Surrogate-model predictions

- tetragonal Y2BiO2 (001) deposited on fcc Pd (100): ML-predicted r²SCAN+rVV10 W_sep 3.6 J/m²
- TiAl (101) on a GaN (10−10) (wurtzite type) substrate: ML-predicted r²SCAN+rVV10 (remark: this method failed its lab check) W_sep 2.9 J/m²
- hexagonal Sc5Ge3 (10-10) deposited on bcc W (111): ML-predicted r²SCAN+rVV10 W_sep 4 J/m²
- L12 NbIr3 (110) deposited on C15 ZrW2 (110): ML-predicted r²SCAN+rVV10 W_sep 6.9 J/m²
- Fm-3m Ni(100) on I41/amd Sn(101): ML-predicted r²SCAN+rVV10 W_sep 3.2 J/m²
- marcasite-type CuSe2 (001) deposited on α-MoB (001): ML-predicted r²SCAN+rVV10 W_sep 2 J/m²
- Ca (001) on a TaN (10−10) (tungsten carbide structure) substrate: ML-predicted r²SCAN+rVV10 (remark: this method has passed no lab check, and failed one on pairs that react) W_sep 2.1 J/m²
- Sr (001) on a Li3PO4 (110) (lithiophosphate type) substrate: ML-predicted r²SCAN+rVV10 (remark: this method failed a lab check: a work of adhesion's change between two substrates) W_sep 0.5 J/m²
- Td-WTe2 (001) deposited on orthorhombic CuTe (001): ML-predicted r²SCAN+rVV10 W_sep 0.3 J/m²
- olivine-type BeAl2O4 (100) deposited on tetragonal MgF2 (101): ML-predicted r²SCAN+rVV10 W_sep 1.6 J/m²
- Pt (001) on a BaF2 (111) (fluorite type) substrate: ML-predicted r²SCAN+rVV10 (remark: this method failed a lab check: a work of adhesion's change between two substrates) W_sep 0.6 J/m²
- Au (111) on a Ti-terminated Ti2SnC (0001) (211 MAX type) substrate: ML-predicted r²SCAN+rVV10 (remark: this method has passed no lab check, and failed one on pairs that react) W_sep 3.9 J/m²
- orthorhombic CaAg (001) deposited on double perovskite Ca3WO6 (010): ML-predicted r²SCAN+rVV10 (remark: this method failed a lab check: work of separation) W_sep 1.6 J/m²
- Cmcm CaAg(010) on Pnma TiB(001): ML-predicted r²SCAN+rVV10 W_sep 2.1 J/m²
- Al(001) on VSi-ended V3Si(001) (A15 structure): ML-predicted r²SCAN+rVV10 (remark: this method has passed no lab check, and failed one on pairs that react) W_sep 3.2 J/m²
- monoclinic Nb2Se (001) deposited on bcc Nb (100): ML-predicted r²SCAN+rVV10 W_sep 2.6 J/m²
- P42/mnm TaO2(100) on Imma Zn2SnO4(100) [spinel (110)]: ML-predicted r²SCAN+rVV10 (remark: this method failed a lab check: work of separation) W_sep 1.8 J/m²
- cubic Cu3Au (111) deposited on rhombohedral PtTe (0001): ML-predicted r²SCAN+rVV10 W_sep 1.3 J/m²
- I41/amd TbVO4(110) on R-3 ZnSnF6(11-20): ML-predicted r²SCAN+rVV10 W_sep 1.1 J/m²
- tetragonal Hf3Ge2 (110) deposited on δ-Ni2Si (001): ML-predicted r²SCAN+rVV10 W_sep 4.7 J/m²
- orthorhombic ScGe2 (010) deposited on monoclinic HgCdO2 (11-1): ML-predicted r²SCAN+rVV10 (remark: this method failed a lab check: work of separation) W_sep 2.7 J/m²
- tetragonal Cu2CdSnS4 (001) deposited on monoclinic InGa3N4 (010) [wurtzite (11-20)]: ML-predicted r²SCAN+rVV10 W_sep 1.1 J/m²
- Cmcm YSi(111) on F-43m InP(110): ML-predicted r²SCAN+rVV10 (remark: this method failed a lab check: work of separation) W_sep 1.3 J/m²
- Fm-3m SnF3(111) on R-3m B6As(0001): ML-predicted r²SCAN+rVV10 W_sep 1.9 J/m²